Estimated by a model fitted to DFT

ZrO2, mobile interstitial Ta, q = +4, monoclinic / ML-estimated HSE06 / energy barrier for diffusion (excluding formation): 2.3 eV
polar orthorhombic HfO2 (space group Pca21), Si_Hf-Be_i pair / surrogate HSE06 / equilibrium binding energy at mid-gap: 1.18 eV
4H-SiC, P_C-Cu_i pair / surrogate HSE06 / neutral binding energy: 1.28 eV
Si2N2O, interstitially diffusing I [+1], orthorhombic / estimated r2SCAN / diffusion barrier: 0.63 eV
SiO2 (space group P3221), +2 state of diffusing Ba interstitials, α-quartz / ML-r2SCAN / activation energy for migration: 0.4 eV
HfZrO4 (space group Pc), C_O-Sr_Hf complex, an ordered alloy / surrogate HSE06 (remark: shallow levels aren't counted) / location of ε(+2/0) above the valence band edge: 3.18 eV
α-Al2O3, nearest-neighbor pair of a missing aluminum atom and a sulfur atom occupying an oxygen site / ML-predicted HSE06 (remark: shallow levels aren't counted) / (+1/-1) level measured from the valence band maximum: 2.26 eV
wurtzite ZnO (space group P63mc), single Fe interstitial and the Ti_Zn substitutional defect on neighbouring sites / ML-predicted HSE06 / binding energy (positive if they attract) (Ti_Zn(+2) + Fe_i(+2) → Ti_Zn–Fe_i(+4)): -1.7 eV
cubic InP (space group F-43m), As occupying one In site adjacent to a single Sn atom replacing In / surrogate HSE06 (remark: shallow levels aren't counted) / (+3/+2) level measured from the valence band maximum: 0.31 eV
wurtzite AlN, extra, interstitial Cl atom beside Ca substituting for Al / ML-HSE06 / binding energy of the pair in charge state 0: 1.08 eV
diamond, B substituting for C next to the Sr_C substitutional defect / ML-predicted HSE06 (remark: shallow levels aren't counted) / ε(+2/+1) referenced to the valence band edge: 0.64 eV
In2O3 (space group Ia-3), interstitially diffusing P in charge state +3, bixbyite / ML-predicted r2SCAN / migration barrier: 1.62 eV